Q: What does ML-r2SCAN give for the magnesium rhodium fluoride MgRh7F23 in R-3c?
A: The static dielectric constant is 5.7.

Task: estimate the ML-r2SCAN and r2SCAN+rVV10 result for MgCd4Se5 in I-4m2.
Answer: static dielectric constant 9

Task: estimate the ML-r2SCAN+U, with HSE06's ε∞ result for the nickel aluminum vanadium oxide NiAlVO6 in Pc.
Answer: static dielectric constant 28

Q: What does ML-r2SCAN+U and PBEsol+U give for Zr2AsO5 in C2/c?
A: The static dielectric constant is 17.